These calculated values have been blurred a little, so none is exact

Compound & Case & Method & Rate-limiting migration barrier (in all three dimensions) [eV] \\
\hline
SiC & interstitial La atom in charge state +3, 3C & approximate r2SCAN & 3.61 \\